Surrogate-model predictions

Cmcm NaAlF4(010) on P42/mnm TiO2(110); ML-predicted r2SCAN+rVV10; separation work: 0.32 J/m^2
P-3m1 CaZn2P2(10-11) on R-3m NaInS2(10-14); ML-predicted r2SCAN+rVV10; separation work: 0.8 J/m^2
tetragonal NbPd3 (101) on orthorhombic SnS (100); ML-predicted r2SCAN+rVV10 (remark: this method failed a lab check: work of separation); separation work: 2.79 J/m^2
rock-salt ThGe (100) on cubic MgPd (110); ML-predicted r2SCAN+rVV10; separation work: 2.03 J/m^2
cubic NiMnSb (110) on tetragonal CuInSe2 (101); ML-predicted r2SCAN+rVV10 (remark: this method failed a lab check: work of separation); separation work: 1.28 J/m^2
cubic PdCu3 (100) on tetragonal Pd4S (001); ML-predicted r2SCAN+rVV10; separation work: 3.75 J/m^2
hexagonal Zr (0001) on rhombohedral RbSmO2 (10-14); ML-predicted r2SCAN+rVV10 (remark: this method failed a lab check: work of separation); separation work: 1.44 J/m^2
Fm-3m Mg2Ge(110) on Fm-3m KBr(100); ML-predicted r2SCAN+rVV10; separation work: 0.3 J/m^2
tetragonal Ta5Ge3 (101) on tetragonal MoO2 (100); ML-predicted r2SCAN+rVV10; separation work: 2.47 J/m^2
hexagonal Hf5Ge3 (10-11) on orthorhombic NiGe (101); ML-predicted r2SCAN+rVV10; separation work: 3.34 J/m^2
face-centered cubic Th (100) on γ-Ca2GeO4 (100); ML-predicted r2SCAN+rVV10 (remark: this method failed a lab check: work of separation); separation work: 0.98 J/m^2
hexagonal Hf3Al3C5 (0001) on rhombohedral B13C2 (01-12); ML-predicted r2SCAN+rVV10; separation work: 3.45 J/m^2
hexagonal YB2 (10-11) on cubic MgTe2 (100); ML-predicted r2SCAN+rVV10 (remark: this method failed a lab check: work of separation); separation work: 1.64 J/m^2
LaScO3 (100) (orthorhombic perovskite structure)/Na (110) interface; ML-predicted r2SCAN+rVV10 (remark: this method failed a lab check: a work of adhesion's change between two substrates); ideal work of separation (W_sep): 0.68 J/m^2
tetragonal SrHCl (001) on rhombohedral NaRhO2 (10-14); ML-predicted r2SCAN+rVV10; separation work: 0.32 J/m^2
Cu3Au-type NbIr3 (110) on body-centered cubic Ta (110); ML-predicted r2SCAN+rVV10; separation work: 6.06 J/m^2
face-centered cubic Ac (100) on rutile-type IrO2 (101); ML-predicted r2SCAN+rVV10; separation work: 4.47 J/m^2
C-terminated WC (0001) (tungsten carbide structure)/Zr (0001) interface; ML-predicted r2SCAN+rVV10 (remark: this method has passed no lab check, and failed one on pairs that react); ideal work of separation (W_sep): 7.74 J/m^2
Fm-3m NaCl(100) on R-3m NaHoS2(10-14); ML-predicted r2SCAN+rVV10; separation work: 0.74 J/m^2
P42/mnm TiO2(100) on F-43m GaAs(100); ML-predicted r2SCAN+rVV10; separation work: 0.46 J/m^2
hexagonal Sr (10-10) on monoclinic Nb2Se (001); ML-predicted r2SCAN+rVV10; separation work: 1.29 J/m^2
P6/mmm LaZn5(11-21) on F-43m BP(110); ML-predicted r2SCAN+rVV10 (remark: this method failed a lab check: work of separation); separation work: 1.97 J/m^2
P63/m Nb3Se4(10-10) on P21/m HfTe3(001); ML-predicted r2SCAN+rVV10; separation work: 0.99 J/m^2
cubic PtAl (110) on cubic InP (110); ML-predicted r2SCAN+rVV10 (remark: this method failed a lab check: work of separation); separation work: 1.81 J/m^2